Estimates, from a fitted model

ML-estimated electron affinity χ [electron volts]
BaSe0.98S0.02: 2.16
AgCl3F25Ta3: 5.68
As7.96In0.04S8.1: 3.88
samarium indium sulfide (Sm2In4S9): 4.47
barium yttrium silver sulfide (BaYAgS3): 2.43
zinc tin nitride (Zn1.3Sn0.7N2): 4.32
cobalt ruthenium iodide (Co0.06Ru0.94I3): 4.73